Pt3Sn(111) on B2O3(01−11) (trigonal boria structure) by ML-r2SCAN+rVV10 (remark: this method failed a lab check) => equilibrium wetting angle θeq 143 °
Bi(0001)/V₂O₅(001) stack by ML-r2SCAN+rVV10 (remark: this method failed a lab check) => equilibrium wetting angle θeq 60 °
Ir(111)/MgB₂(101̄1) stack by ML-r2SCAN+rVV10 (remark: this method failed a lab check) => equilibrium wetting angle θeq 68 °
Zn(0001)/TiAl-ended Ti₃AlN(001) stack by ML-r2SCAN+rVV10 (remark: this method failed a lab check) => equilibrium wetting angle θeq 0 °
Sb(0001)/NbN(110) stack by ML-r2SCAN+rVV10 (remark: this method failed a lab check) => equilibrium wetting angle θeq 0 °
Hf(0001)/AlN(101̄0) stack by ML-r2SCAN+rVV10 (remark: this method failed a lab check) => equilibrium wetting angle θeq 67 °
Pt3Sn(111) on BaF2(111) (fluorite structure) by ML-r2SCAN+rVV10 (remark: this method failed a lab check) => equilibrium wetting angle θeq 134 °
AgMg(110)/Al₂SiO₅(101) stack by ML-r2SCAN+rVV10 (remark: this method failed a lab check) => equilibrium wetting angle θeq 99 °